# A fitted model's guesses for materials that may not exist (not first-principles results)

compound; symmetry; method; result
BaMn3O9Sr2; Pnma, no. 62; ML-r2SCAN meta-GGA; density 5.9 g/cm³
Ca3H6O4S2; P2_1, no. 4; ML-r2SCAN meta-GGA; electronic polarisability 18 Å³ per formula unit
K3Na2SiAs3; Cmce; ML-r²SCAN+SOC; conduction spin splitting coefficient α 0.000 eV Å
Au6CaNi4; P-6m2, no. 187; ML-r2SCAN meta-GGA; interband ε2 (0.75 eV) 58
Co2Ge4LaY; Amm2, no. 38; ML-r2SCAN meta-GGA; highest plasma frequency 3.9 eV
Co3Fe2W; P-3m1, no. 164; ML-r2SCAN meta-GGA; resistivity times mean free path 15 ×10⁻¹⁶ Ω m²
Sr21Ni2Pt3Au18; Cmcm; ML-r2SCAN meta-GGA; net magnetic moment 0.00 μB per atom
BNaO5U; P2_1/c, no. 14; ML-r2SCAN meta-GGA; distance to the next valence band 0.02 eV
Ga2Pd4Sr; P4_2/mnm, no. 136; ML-r2SCAN meta-GGA; cohesive energy with spin-orbit coupling 4.1 eV/atom
I4/mcm Hf2Ge (101) on R-3m KDyS2 (10-14); -; ML-r²SCAN+rVV10; shortest distance across 2.5 Å
Ba2CaO6W; P2_1/c, no. 14; ML-r²SCAN shifted to the HSE06 gap; direct absorption at 589 nm 0 per μm
CGa2O; P6_3mc, no. 186; ML-r²SCAN+rVV10; net magnetic moment 0.00 μB per atom